Surrogate-model predictions

ML-r²SCAN+rVV10 gives fcc Pd (100) deposited on B2 TiTc (111) a work of separation of 4.88 J/m².

ML-r²SCAN+rVV10 predicts that hexagonal MoS₂ (0001) deposited on hexagonal GaN (11-20) has a work of separation of 0.34 J/m².

ML-r²SCAN+rVV10 gives fluorite CaF₂ (111) deposited on wurtz-stannite Cu₂CdSiSe₄ (010) a work of separation of 0.33 J/m².

ML-r²SCAN+rVV10 predicts that fcc Pb (100) deposited on trirutile MgSb₂O₆ (001) (remark: this method failed a lab check: work of separation) has a work of separation of 1.55 J/m².